Rough figures, taken from calculations and perturbed at random

[approximate HSE06] HfO2 (space group Pca21), 1NN complex of the O vacancy with F substituting for O: E_B (neutral) = 0.97 eV